Machine-learning estimates, not calculations

## I4/mcm Nb5Si3(101) on Pbcn MgNb2O6(100)
ML-r2SCAN+rVV10 results
remark: this method failed a lab check: work of separation
interfacial work of separation: 2.01 J/m²

## TiN (001) in contact with SrVO3 (110) (cubic perovskite type)
ML-r2SCAN+rVV10 results
remark: this method has passed no lab check, and failed one on pairs that react
interfacial work of separation: 1.32 J/m²

## R-3c Al2O3(0001) on P-3m1 CaMg2Sb2(0001)
ML-r2SCAN+rVV10 results
interfacial work of separation: 2.36 J/m²

## FeSi-type PdGa (110) on tetragonal RuIn3 (001)
ML-r2SCAN+rVV10 results
remark: this method failed a lab check: work of separation
interfacial work of separation: 2.44 J/m²

## trigonal PtSe2 (0001) on monoclinic Sr2Ru3O10 (100)
ML-r2SCAN+rVV10 results
interfacial work of separation: 0.37 J/m²

## I-43d Y2C3(100) on P42/nmc ZrO2(001)
ML-r2SCAN+rVV10 results
remark: this method failed a lab check: work of separation
interfacial work of separation: 1.83 J/m²

## monoclinic Ga2O3 (100) on orthorhombic SiSe2 (110)
ML-r2SCAN+rVV10 results
interfacial work of separation: 0.25 J/m²

## cubic Laves phase YRh2 (111) on trigonal TiSe2 (0001)
ML-r2SCAN+rVV10 results
interfacial work of separation: 2.2 J/m²

## tetragonal Pd4S (110) on tetragonal NbPd3 (112)
ML-r2SCAN+rVV10 results
interfacial work of separation: 4.05 J/m²

## cubic YZn (100) on rhombohedral NaScO2 (0001)
ML-r2SCAN+rVV10 results
remark: this method failed a lab check: work of separation
interfacial work of separation: 0.61 J/m²

## trigonal BaSb2O6 (11-20) on chalcopyrite AgAlTe2 (110)
ML-r2SCAN+rVV10 results
interfacial work of separation: 1.15 J/m²

## Pt3Sn(111) on CaF2(110) (fluorite structure)
ML-r2SCAN+rVV10 results
remark: this method failed a lab check: a work of adhesion's change between two substrates
interfacial work of separation: 0.57 J/m²

## hexagonal Ru (10-10) on monoclinic YNbO4 (010)
ML-r2SCAN+rVV10 results
remark: this method failed a lab check: work of separation
interfacial work of separation: 1.16 J/m²

## orthorhombic BaAg2 (112) on monoclinic CuAl (11-2)
ML-r2SCAN+rVV10 results
interfacial work of separation: 1.89 J/m²

## cubic CoAl (100) on β-Mn-type Mo3Al2C (100)
ML-r2SCAN+rVV10 results
interfacial work of separation: 5.57 J/m²

## hexagonal close-packed Lu (0001) on tetragonal Ti2N (111)
ML-r2SCAN+rVV10 results
interfacial work of separation: 3.16 J/m²